Machine-learning estimates, not calculations

Formula & Symmetry & Case & Functional & Remark & Result \\
\hline
w-aluminium nitride & - & O–Re complex (ON–ReAl) & ML-HSE06 & - & binding energy for (O_N-Re_Al)^2- formed from O_N^- + Re_Al^- (positive means attraction) 1.26 eV \\
4H-SiC & P63mc & F on C's site next to Zn on C's site & surrogate HSE06 & shallow levels aren't counted & (0/-) level relative to the valence band maximum 1.81 eV \\
monoclinic HfO2 & P21/c & Mo on Hf's site next to interstitial F & ML-HSE06 & - & binding energy for Fermi energy at mid-gap (positive means attraction) 0.37 eV \\
hafnium zirconate & Pc & In–Fe complex (In_Hf–Fe_i), chemically ordered alloy & ML-predicted HSE06 & shallow levels aren't counted & (3+/2+) level relative to the valence band maximum 1.16 eV \\